Surrogate-model predictions

InGaZnO4 in P2/m, Ge on Ga's site next to a vacancy of Ga, an ordered alloy | ML-estimated DFT-HSE06 (remark: shallow levels aren't counted) | (+1/-1) level relative to the valence band maximum: 1.29 eV